{"compound": "calcium manganese bromide (CaMnBr6)", "space_group": "No. 5", "method": "ML-r2SCAN+U+rVV10", "effective mass of electrons [mₑ]": 1.7}
{"compound": "lithium terbium plutonium selenide (Li3TbPu2Se6)", "space_group": "No. 12", "method": "ML-DFT (r2SCAN)", "effective mass of electrons [mₑ]": 16}
{"compound": "KLaSn3Se5", "space_group": "R3m", "method": "ML-DFT (r2SCAN)", "effective mass of electrons [mₑ]": 0.4}
{"compound": "AlTePSeO2", "space_group": "No. 1", "method": "ML-r2SCAN+rVV10", "effective mass of electrons [mₑ]": 0.7}
{"compound": "Mn2As3O8", "space_group": "No. 12", "method": "ML-r2SCAN+U", "effective mass of electrons [mₑ]": 0.5}
{"compound": "ordered Mg0.2Cd0.8S", "space_group": "No. 167", "method": "ML-HSE06+SOC", "effective mass of electrons [mₑ]": 0.21}
{"compound": "MgCrSi4O10", "space_group": "P4/ncc", "method": "ML-r2SCAN+U", "effective mass of electrons [mₑ]": 0.7}
{"compound": "MoSiSe2S2", "space_group": "No. 156", "method": "ML-DFT (r2SCAN)", "effective mass of electrons [mₑ]": 0.6}
{"compound": "Cs4K6Ba16Se2O25", "space_group": "P-1", "method": "ML-r2SCAN+rVV10", "effective mass of electrons [mₑ]": 1.4}
{"compound": "cadmium beryllium oxide (Cd3BeO4)", "space_group": "No. 31", "method": "ML-DFT (r2SCAN)", "effective mass of electrons [mₑ]": 0.21}
{"compound": "Rh2TeSeCl2", "space_group": "No. 8", "method": "ML-r2SCAN+rVV10", "effective mass of electrons [mₑ]": 0.6}
{"compound": "rubidium neptunium plutonium sulfide (Rb2NpPu2S6)", "space_group": "No. 12", "method": "ML-r2SCAN+rVV10", "effective mass of electrons [mₑ]": 10}